Properties predicted by machine learning:

We ran ML-r²SCAN on Sc2ZnAl2 (space group P4/mbm) and found that its plasma frequency ωp is 3.3 eV.

We ran ML-r²SCAN on Pt12Zn3Ge (space group P4/mmm) and found that its plasma frequency ωp is 4.5 eV.

We ran ML-r²SCAN+rVV10 on Ba2SrSb2 (space group P4/mbm) and found that its plasma frequency ωp is 0.6 eV.

We ran ML-r²SCAN on TbFe6Ge6 (space group Cmcm) and found that its plasma frequency ωp is 1.8 eV.

When CuGe2Se4 (space group P-42m) is calculated with ML-r²SCAN+rVV10, the plasma frequency ωp is 3.2 eV.

When TiTaPd (space group P-3m1) is calculated with ML-r²SCAN, the plasma frequency ωp is 3.9 eV.

We ran ML-r²SCAN on Hf3OsCu2 (space group P-3m1) and found that its plasma frequency ωp is 3.5 eV.

We ran ML-r²SCAN, from the Fermi surface on Ag3Hg (space group Pm-3m) and found that its directionally averaged Drude plasma energy is 8.5 eV.

We ran ML-r²SCAN on SrPtSi2 (space group Cmcm) and found that its plasma frequency ωp is 4.8 eV.

We ran ML-r²SCAN on Ti2CuNi (space group P31c) and found that its plasma frequency ωp is 2.7 eV.

We ran ML-r²SCAN+rVV10 on Zr3ScSb4Se8 (space group Pm) and found that its plasma frequency ωp is 2.9 eV.

When Hf6Zr2Ti3N12 (space group Cc) is calculated with ML-r²SCAN, the plasma frequency ωp is 4.5 eV.